Machine-learning estimates, not calculations

With ML-estimated r2SCAN+rVV10, we obtain for P63/mmc NiSb(10-10) on Cmc21 Cs2S3(010) (remark: this method failed a lab check: work of separation) a W_sep of 0.33 J m-2.

With ML-estimated r2SCAN+rVV10, we obtain for the rhombohedral Ni3Se2(10-11)/hexagonal NbN(10-10) interface a W_sep of 1.1 J m-2.

Calculations on the hexagonal Ta5N6(10-10)/CsCl-type TbMg(100) interface with ML-estimated r2SCAN+rVV10 yield a W_sep of 4.38 J m-2.

Calculations on Pm-3m FeNi3(111) on Cmce Ga(100) with ML-estimated r2SCAN+rVV10 yield a W_sep of 3.51 J m-2.

With ML-estimated r2SCAN+rVV10, we obtain for the orthorhombic GeS(100)/cubic Cs2PbCl6(111) interface a W_sep of 0.29 J m-2.

With ML-estimated r2SCAN+rVV10, we obtain for Pmmn Cu3Al(001) on Fm-3m TaC(100) a W_sep of 2.18 J m-2.

With ML-estimated r2SCAN+rVV10, we obtain for Fm-3m PrH2(110) on Pnma La2TiO5(001) (remark: this method failed a lab check: work of separation) a W_sep of 1.89 J m-2.

With ML-estimated r2SCAN+rVV10, we obtain for the hexagonal YSi2(10-10)/trigonal CaMg2Bi2(0001) interface (remark: this method failed a lab check: work of separation) a W_sep of 0.82 J m-2.